Output of a DFT surrogate for materials that may not exist (not calculations):

At the ML-r2SCAN+U level, MnAlIrSe6 (space group No. 163) shows a widest gap in the phonon density of states of 19 cm-1.